{"compound": "La3YTi14Au2", "space_group": "P21/c", "method": "ML-r2SCAN", "ε2^inter(3 eV)": 13.9}
{"compound": "BaIrMgGe", "space_group": "P4/nmm", "method": "ML-r2SCAN", "ε2^inter(3 eV)": 7.45}
{"compound": "Zr6CN2S2", "space_group": "C2/m", "method": "ML-r2SCAN", "ε2^inter(3 eV)": 9.4}
{"compound": "RhPd2Ga8", "space_group": "C2/m", "method": "ML-r2SCAN", "ε2^inter(3 eV)": 15.6}